crystal & symmetry & case & method & remark & result \\
\hline
Sb–Se glass (11 at.% Sb and 89 at.% Se) & - & - & ML-r²SCAN+D3 & a learned potential made the glass & energy of formation per atom 0.05 eV atom⁻¹ \\
Ge–Si–Sb–Te–S glass (14 at.% Ge, 18 at.% Si, 8 at.% Sb, 10 at.% Te and 50 at.% S) & - & - & ML-r²SCAN+D3 & a learned potential made the glass & energy of formation per atom -0.38 eV atom⁻¹ \\
Nb1 Re5 Te8 & P1, no. 1 & - & ML-DFT (r2SCAN) & - & electronic part of the relative permittivity (ε$_{el}$) 16.6 \\
Hf5Ge3 on β-Ga2O3(010) & - & - & ML-DFT (r2SCAN) & - & interface energy -1.02 J m⁻² \\
Be1 Mg2 O3(001) surface & Pmmn, no. 59 & - & ML-r²SCAN+U+rVV10 & - & ionization potential (IP) 5.70 eV \\
Si$_{0.57}$P$_{0.29}$Zn$_{0.08}$La$_{0.06}$O$_{x}$ glass & - & - & ML-r²SCAN+rVV10 & a learned potential made the glass & Young's modulus 57 GPa \\
Sc2RhIn & P4/mmm & - & ML-DFT (r2SCAN) & - & incompressibility 97 GPa \\
N12 Na1 Nb1 Si6 W2 & C2, no. 5 & - & ML-hybrid DFT (HSE06) & - & estimated bandgap energy 1.86 eV \\
ZnHg3Se4 & R3m & (01-12) surface & ML-r²SCAN+rVV10 & - & ionization potential (IP) 5.60 eV \\
Re2 Rh1 V1(212) surface & P4/mmm, no. 123 & - & ML-DFT (r2SCAN) & - & surface energy γ 3.11 J m⁻² \\
Ba1 Rh1 Te1(210) surface & F$\bar{4}$3m, no. 216 & - & ML-RPBE & - & DFT-RPBE adsorption energy E$_{ads}$ of O 0.12 eV \\
InP/GaP$_{0.4375}$As$_{0.5625}$ heterostructure grown on GaAs(110) & - & - & ML-HSE06+SOC & this method failed a lab check & valence band step from the second layer to the first layer -0.06 eV \\
YGe on a Ga$_{2}$AsSb(110) substrate & - & - & ML-r²SCAN with HSE06 band edges & this method failed a lab check & Schottky barrier Φ$_{n}$ 0.03 eV \\
TiPBaO$_{x}$ glass (Ti:P:Ba = 78:16:6) & - & - & ML-r²SCAN+rVV10 & a learned potential made the glass & mass per unit volume 3.74 g/cm3 \\
Hf$_{0.49}$La$_{0.33}$Ta$_{0.18}$O$_{x}$ glass & - & - & ML-r²SCAN with HSE06's shift & a learned potential made the glass; this method failed a lab check & estimated optical band gap E$_{g}$ from the Tauc plot 5.17 eV \\
KFeO2 & Pnma & (101) surface & ML-DFT (r2SCAN) & - & ionization potential (IP) 3.44 eV \\
Rh & Fm-3m & dilute Ga solute & ML-DFT (r2SCAN) & - & E$_{sol}$ relative to the pure solute element -1.23 eV \\
P$_{0.49}$Sn$_{0.27}$Ti$_{0.24}$O$_{x}$ glass & - & - & ML-r²SCAN+rVV10 & a learned potential made the glass & ΔE$_{form}$ -2.45 eV atom⁻¹ \\
La1 Ni4 Si4 & I4/mmm, no. 139 & - & ML-DFT (r2SCAN) & without LO-TO splitting & maximum zone-center phonon frequency (no LO-TO splitting) 422 cm-1 \\
F19 Ga3 Ni1 Sn2 & P$\bar{1}$, no. 2 & - & ML-r²SCAN+U & - & incompressibility 38.4 GPa \\
C4 Pb1 Te1 Y3 Zr3 & Pmmn, no. 59 & - & ML-DFT (r2SCAN) & - & incompressibility 110 GPa \\
CuPtAsO6 & P-31c & - & ML-DFT (r2SCAN) & - & ΔE$_{f}$ -0.81 eV atom⁻¹ \\
K0.5Ag0.5SbO3/CaSnO3 on LSAT(001) & - & - & an ML model of a dielectric-dependent hybrid+SOC & this method failed a lab check & valence band step from the second layer to the first layer 1.27 eV \\
Bi1 Cu1 P2 S6 & P$\bar{1}$, no. 2 & - & ML-r²SCAN+rVV10 & - & m$_{h}$ 1.77 mₑ \\